These calculated values have been blurred a little, so none is exact

approximate r²SCAN predicts that interstitial N (N_{i}) diffusion in garnet Y3Al5O12 (space group Ia-3d, cubic) (q=+3) has a migration barrier (in all three dimensions) of 0.92 eV.

approximate HSE gives a N_{O}-La_{Hf} pair in monoclinic hafnium dioxide (remark: La_Hf–N_O(+2) has rearranged away from the named sites; the host may rearrange around La_Hf–N_O(+2); the host may rearrange around N_O(+3)) a binding energy (positive if they attract) (La_Hf(-1) + N_O(+3) → La_Hf–N_O(+2)) of 1.34 eV.